These calculated values have been blurred a little, so none is exact.

The approximate HSE value of the migration barrier (along [0 0 1]) for hafnium hopping between interstitial positions in β-silicon nitride (P6₃/m, 2+ charge state, unpaired electrons: 2) is 0.53 eV.
For a system consisting of lead occupying Ge or Si lattice sites at the interface of Si₀.₅Ge₀.₅ on (111)-oriented silicon (1.95×10¹⁴ cm⁻²) (remark: the alloy is an ordered stand-in), the approximate HSE shift of the band offsets (Si0.5Ge0.5 less Si) is about -0.01 eV.
If approximate PBE0 is used for a nearest-neighbor V_Al–Ca_Al pair in α-alumina (remark: Ca_Al–v_Al(0) can rearrange into a lower defect; Ca_Al–v_Al(-1) can rearrange into a lower defect; Ca_Al–v_Al can rearrange into a lower defect), the resulting transition level above valence band (0/-1) is about 2.08 eV.
In approximate HSE, the migration barrier (in all three dimensions) associated with helium hopping between interstitial positions in fluorite-type calcium fluoride (Fm3̄m, neutral charge state) is about 1.49 eV.
System: As on B's site next to a vacancy of B in cubic BAs (F-43m); functional: approximate HSE; transition level above valence band (0/-1): about 0.44 eV.
The approximate HSE functional places the energy relative to the main interface site (in place of Ga, in the second atomic layer of In0.5Ga0.5P) for Mn_Al, Mn_Ga or Mn_In at the In₀.₅Al₀.₅P/In₀.₅Ga₀.₅P(001) interface (1.55×10¹⁴ cm⁻²) at 0.01 eV.
According to approximate r²SCAN, the upper bound on the migration barrier (within the (0 1 0) plane) for migration of the Ta_Hf–V_Hf pair in polar orthorhombic hafnium oxide (Pca2₁, 3- charge state) equals 2.65 eV.
The approximate HSE functional places the transition level below conduction band (0/-1) for a vacancy of S next to a vacancy of W in 2H-WS2 (P63/mmc) (remark: a lower state of v_S–v_W(-1) may be missing) at about 1.44 eV.
For substitutional Bi on the Si site at the GaP/Si(001) interface (0.84×10¹⁴ cm⁻²), the segregation energy (from the interior of Si) at the approximate r²SCAN level of theory is 0.03 eV.
The table lists the approximate r²SCAN migration barrier (in all three dimensions) for Sb migration by the interstitial mechanism in CaF2 (Fm-3m, fluorite-type, charge +3) (remark: 4 of the search's elastic bands or relaxations gave no result, which could hide a lower path; r2SCAN's barrier changed by -0.60 eV from the smaller supercell to the larger, so it may not be converged in the cell's size) as about 1.68 eV.
Based on approximate HSE06+SOC, the hole barrier from the first layer into the second for In0.0625Ga0.9375Sb/Al0.125Ga0.875Sb on In0.0625Ga0.9375Sb(001) is estimated at 0.06 eV.
